Estimates from a network trained on simulations for materials that may not exist (not first-principles results)

Calculations on BaMgZnCuGe2 [P-31c] with ML-r2SCAN meta-GGA yield an average volume per atom of 21 Å^3/atom.

With ML-r2SCAN meta-GGA, we obtain for the lanthanum calcium platinum antimonide La₂CaPt₃Sb₄ [P4̄m2, No. 115] a cohesive energy Ec including the spin-orbit interaction of 4.6 eV atom⁻¹.

With ML-r2SCAN meta-GGA, we obtain for Na2InCu2SnO8 [Cm] a magnon energy bandwidth of 76 meV.

Calculations on Pt₂BaGeSe₃S [P2, No. 3] with ML-r²SCAN+rVV10 yield a F_vib(1000 K) of -431 meV per atom.

With ML-r2SCAN meta-GGA, we obtain for CaMg3Nb2V2 [P1] a max. atomic moment of 1.6 μ_B.

With ML-r²SCAN shifted to the HSE06 gap, we obtain for Sr3Bi2O6 [Pm] a threshold energy for direct absorption of 10 per micrometer of 3.7 eV.

Calculations on intermetallic Y₃Ir₉In₃Sn₂ [P6̄2m, No. 189] with ML-r2SCAN meta-GGA yield an interband part of Im ε(ω) at a photon energy of 1.25 eV of 31.

Calculations on the (110) surface of PtInSbO6 [P42nm] with ML-r2SCAN meta-GGA yield an estimated surface electronic gap of 0.1 eV.

Calculations on the (100) surface of BiP3S6 [P21/m] (from the bulk band edges) with ML-HSE06 hybrid DFT yield an E_vac − E_CBM of 4.2 eV.

Calculations on I4/mmm In(001) on R-3m BaTiF6(10-10) with ML-r²SCAN+rVV10 with HSE06 band edges (remark: this method failed a lab check) yield a p-type Schottky barrier height of 6.2 eV.

With ML-r2SCAN meta-GGA, we obtain for intermetallic Ta₂Cr₃Zn₇ [P3̄m1, No. 164] a modulus of the electron spin polarization P(EF) of 1 %.

With ML-HSE06 hybrid DFT, we obtain for Mn4Nb2O9 [Cc] a refraction index of 2.2.

With ML-r²SCAN+U, we obtain for SrFeTeO6 [P312] a first moment of the normalized phonon density of states of 366 cm⁻¹.

Calculations on K2AgZn(SnON)5 [Pmn21] with ML-r2SCAN meta-GGA yield an electron effective mass for density of states calculations of 0.3 m_0.

With ML-r2SCAN meta-GGA, we obtain for Sc2InAl [P4/mmm] a Young's modulus E of 116 GPa.

Calculations on intermetallic Ti₄₀Zn₁₅Pt₂Au₃ [P3̄m1, No. 164] with ML-r2SCAN meta-GGA yield a Poisson coefficient of 0.30.

With ML-r2SCAN meta-GGA, we obtain for the strontium hafnium phosphide SrHf₂P₃ [P3̄m1, No. 164] a DOS at EF with SOC of 0.24 per eV per atom.

Calculations on the manganese platinum oxide Mn₂PtO₆ [P3̄1m, No. 162] with ML-r²SCAN+U+rVV10 yield a hole eff. mass (c direction) of 2.6 m_0.

With ML-r²SCAN shifted to the HSE06 gap, we obtain for TiSb₂S₆ [P4₂/m, No. 84] a direct contribution to the absorption coefficient at 589 nm of 19 per μm.

Calculations on LuPd(100) on a BaSnO₃(110) substrate, lattice match 3 with ML-r²SCAN+rVV10 yield an interfacial dipole of -0.7 eV.

With ML-r2SCAN meta-GGA, we obtain for MgSc3Sn3RuPt4 [I4/mmm] a calculated density of 11 g cm⁻³.

Calculations on intermetallic Co₂Al [Pmmn, No. 59] with ML-r2SCAN meta-GGA yield a longitudinal acoustic velocity of 6.5 km/s.

Calculations on Y3AgN [Pm-3m] with ML-r2SCAN meta-GGA yield an interband part of Im ε(ω) at a photon energy of 1.25 eV of 12.

Calculations on the yttrium palladium germanide Y₂PdGe₃ [Pmm2, No. 25] with ML-r2SCAN meta-GGA yield a color coordinate L* of 77.